All results below come from a machine-learned surrogate that estimates what the named method would give; none is a calculation or measurement. Some random noise has been added.

The sequential binding energy (energy with which the preformed neutral cluster holds one further neutral interstitial) that surrogate HSE06 hybrid DFT assigns to the complex formed when an extra vanadium atom between lattice sites joins a monovacancy with one Ga substituted in its first shell in diamond cubic Si (Fd-3m) is about 3.0 eV.
Going by surrogate HSE06 hybrid DFT, the complex binding energy for neutral defects (positive = bound) for the C-O pair (C<sub>i</sub>–O<sub>S</sub>) in 2H-tungsten disulfide (P6<sub>3</sub>/mmc) should be about 1.33 eV.
Surrogate HSE06 hybrid DFT | the palladium–scandium complex (Pd(i)–Sc(i)) in cubic boron arsenide | pairing energy for neutral defects (energy cost of separating the pair) | 1.6 eV
Surrogate r2SCAN meta-GGA interfacial dopant segregation energy for niobium at an interstitial site in the interfacial region of NiSi2/Si(110) (remark: an idealized interface): -2.5 eV.
The surrogate r2SCAN meta-GGA number for the interfacial segregation energy (energy at the preferred interface site, taking the semiconductor interior as zero) of the ErBi (relaxed from COD 1539423)/Si(111) interface with antimony on the Si sublattice (remark: an idealized interface) is -1.36 eV.
Note that the surrogate r²SCAN+rVV10 relaxed film-substrate work of separation for a film of La(111) on Ti-terminated aluminium diboride-structured TiB2(0001) with nitrogen at a dose of 1.4e15 cm^-2 at the interface (remark: this method has passed no lab check, and failed one on pairs that react) is 4.43 J/m².
Next is a strontium–nitrogen defect pair (SrMg–NO) in MgO, where surrogate HSE06 hybrid DFT puts the binding energy (positive if they attract) (between neutral defects) at 0.3 eV.
The surrogate HSE06 hybrid DFT value of the binding energy for neutral defects (isolated defects minus complex) for a silicon monovacancy neighboring a zirconium dopant on a germanium site in zinc-blende SiGe (long-range-ordered alloy) is 3.08 eV.
Here the pair dissociation energy (energy needed to split the neutral pair into isolated neutral defects) for the tantalum-on-W substitution next to an added copper atom on top of the layer in WS2 monolayer is given by surrogate HSE06 hybrid DFT as 2.4 eV.
This section concerns oxygen at an interstitial site at the HfGe2 (C49)/Si(110) interface (remark: an idealized interface), whose interfacial segregation energy in surrogate r2SCAN meta-GGA is about -0.8 eV.
The surrogate HSE06 hybrid DFT data give the sequential binding energy (energy with which the preformed neutral cluster holds one further neutral interstitial) for interstitial zirconium bound to a dopant-vacancy complex of composition ZnV in Si as about 2.9 eV.
In surrogate HSE06 hybrid DFT, the full dissociation energy (cost of separating the cluster into a vacancy and individual dopants, all neutral) associated with a cluster of two Mg and two Bi substituted next to a vacancy in diamond cubic silicon is 7.3 eV.
Density functional theory with surrogate HSE06 hybrid DFT puts the pair binding energy (neutral pair from neutral constituents, positive if bound) for a defect pair of a Pt-for-Al substitution and a H-for-O substitution (PtAl–HO) in alpha-aluminum(III) oxide at 1.2 eV.
For the interfacial dopant segregation energy for the silver interstitial at the boundary between SiGe(001) and a film of ScAl3 (remark: an idealized interface), the surrogate r2SCAN meta-GGA value is about -2.2 eV.
Method: surrogate HSE06 hybrid DFT; property: binding energy (positive if they attract) (between neutral defects); structure: a pair made of a Zr atom occupying a La lattice site and a Sb atom occupying an O lattice site (Zr(La)–Sb(O)) in hexagonal lanthana (P3̄m1); value: 3.3 eV.
Property: E_b (positive means attraction) for neutral defects; system: the F_As–V_As complex in CuAu-I ordered InGaAs₂ (an ordered alloy); surrogate HSE06 hybrid DFT value: about 1.1 eV.
The separation energy per unit area (after relaxation, impurity kept on the side that minimizes the energy) for the interface between Hf(0001) and Hf-terminated aluminium diboride-structured HfB2(0001) containing 10.1 aluminum atoms per square nanometre (remark: not checked against measurements), according to surrogate r2SCAN meta-GGA, is 3.65 J/m².
